Estimated by a model fitted to DFT

crystal, space group, system, theory, remark, result
InGaZnO4 (IGZO), "P2/m, #10", "O on the Ga site next to an As-for-Zn substitution, compositionally ordered alloy", ML-estimated HSE06, shallow levels aren't counted, transition level below conduction band (+4/+3) 1.98 eV
AlN (aluminum nitride), -, Ti-for-Al substitution next to a Sn-for-Al substitution, surrogate HSE06, shallow levels aren't counted, transition level above valence band (+1/0) 4.14 eV
C, Fd-3m, In on C's site next to a vacancy of C, estimated HSE06, -, binding energy (positive if they attract) (between neutral defects) 9.72 eV
quartz (silica), "P3_221, #154", interstitial Cr atom next to a Zn-for-Si substitution, ML-HSE06, shallow levels aren't counted, transition level below conduction band (+2/+1) 7.6 eV
CdTe (cadmium telluride), -, "Cd-vacancy-assisted migration of Cd-site Cu, q=-3", estimated r²SCAN, -, migration barrier 1.45 eV
HfO2, Pca21, Br on O's site next to Sn on Hf's site, ML-HSE06, -, binding energy (positive if they attract) (Br_O(+3) + Sn_Hf(0) → Br_O–Sn_Hf(+3)) 0.3 eV
BeO, P63mc, "Sb migration by the interstitial mechanism, wurtzite, charge +1", ML-predicted HSE06, -, migration barrier 1.64 eV
A-lanthanum oxide, -, interstitial Na atom next to a B-for-La substitution, ML-estimated HSE06, -, binding energy (positive if they attract) (B_La(-3) + Na_i(0) → B_La–Na_i(-3)) 1.37 eV